Properties predicted by machine learning for real and hypothetical materials:

ML-r2SCAN run on amorphous Y2O3–La2O3–HfO2–Ta2O5 (38 mol% Y2O3, 18.2 mol% La2O3, 34.7 mol% HfO2, 9.1 mol% Ta2O5) (remark: a learned potential made the glass) finished: low-frequency dielectric constant = 20.9
ML-r2SCAN run on amorphous MgO–TiO2–Ga2O3–HfO2 (34.6 mol% MgO, 32.4 mol% TiO2, 11.7 mol% Ga2O3, 21.2 mol% HfO2) (remark: a learned potential made the glass) finished: low-frequency dielectric constant = 17.1
ML-r2SCAN run on amorphous ZrO2–Al2O3 (95.8 mol% ZrO2, 4.2 mol% Al2O3) (remark: a learned potential made the glass) finished: low-frequency dielectric constant = 23.0
ML-r2SCAN run on amorphous Si54Se46 (at.%) (remark: a learned potential made the glass) finished: low-frequency dielectric constant = 8.3
ML-r2SCAN run on amorphous Ta2O5–Al2O3 (86 mol% Ta2O5, 14 mol% Al2O3) (remark: a learned potential made the glass) finished: low-frequency dielectric constant = 16.3
ML-r2SCAN run on amorphous Ge46Te33Se21 (remark: a learned potential made the glass) finished: low-frequency dielectric constant = 26.2
ML-r2SCAN run on amorphous Ge17As26Sb19Te38 (at.%) (remark: a learned potential made the glass) finished: low-frequency dielectric constant = 30.0
ML-r2SCAN run on amorphous SrO–SiO2–Y2O3 (60.8 mol% SrO, 28.7 mol% SiO2, 10.5 mol% Y2O3) (remark: a learned potential made the glass) finished: low-frequency dielectric constant = 12.3
ML-r2SCAN run on amorphous C58Si42 at 2.384 g/cm³ (remark: a learned potential made the glass) finished: low-frequency dielectric constant = 11.8
ML-r2SCAN run on amorphous Ta9S91 (at.%) (remark: a learned potential made the glass) finished: low-frequency dielectric constant = 6.16
ML-r2SCAN run on amorphous TiO2–ZnO–Ta2O5 (64.9 mol% TiO2, 28.7 mol% ZnO, 6.4 mol% Ta2O5) (remark: a learned potential made the glass) finished: low-frequency dielectric constant = 25.7
ML-r2SCAN run on amorphous Si60B25Ca15 oxynitride with 17% N (remark: a learned potential made the glass) finished: low-frequency dielectric constant = 5.84
ML-r2SCAN run on amorphous Se44Ga28P28 oxide (remark: a learned potential made the glass) finished: low-frequency dielectric constant = 7.50
ML-r2SCAN run on amorphous B0.74Si0.26O1.29N0.23 (remark: a learned potential made the glass) finished: low-frequency dielectric constant = 3.84
ML-r2SCAN run on amorphous Al51C35N14 (at.%, 2.467 g/cm3) (remark: a learned potential made the glass) finished: low-frequency dielectric constant = 12.5
ML-r2SCAN run on amorphous TiO2–Sc2O3 (86.4 mol% TiO2, 13.6 mol% Sc2O3) (remark: a learned potential made the glass) finished: low-frequency dielectric constant = 28.9